A fitted model's guesses for real and hypothetical materials (not simulated directly)

With ML-r²SCAN+rVV10, we obtain for monolayer MoTe2 on Pt(100) a unrelaxed work of separation of 1.73 J/m².

Calculations on a Mg(0001) contact to monolayer h-BN with ML-r²SCAN+rVV10 yield a unrelaxed work of separation of 0.19 J/m².

Calculations on an As(0001) contact to monolayer GaS with ML-r²SCAN+rVV10 yield a unrelaxed work of separation of 0.22 J/m².

With ML-r²SCAN+rVV10, we obtain for an Os(10-10) contact to monolayer SnS2 a unrelaxed work of separation of 6.84 J/m².

With ML-r²SCAN+rVV10, we obtain for a ZrTe2 contact to monolayer arsenene a unrelaxed work of separation of 0.24 J/m².

With ML-r²SCAN+rVV10, we obtain for a TiS2 contact to monolayer Bi2Te3 a unrelaxed work of separation of 0.26 J/m².

Calculations on monolayer HfSe2 on IrTe2 with ML-r²SCAN+rVV10 yield a unrelaxed work of separation of 0.28 J/m².

Calculations on a HfTe2 contact to monolayer WSSe (Se side down) with ML-r²SCAN+rVV10 yield a unrelaxed work of separation of 0.27 J/m².

Calculations on monolayer HfS2 on Ti2CCl2 with ML-r²SCAN+rVV10 yield a unrelaxed work of separation of 0.24 J/m².

With ML-r²SCAN+rVV10, we obtain for a Ti(0001) contact to monolayer PtTe2 a unrelaxed work of separation of 2.27 J/m².

Calculations on monolayer WSSe (S side down) on Mo(110) with ML-r²SCAN+rVV10 yield a unrelaxed work of separation of 1.61 J/m².

Calculations on a Ru(11-20) contact to monolayer HfS2 with ML-r²SCAN+rVV10 yield a unrelaxed work of separation of 2.78 J/m².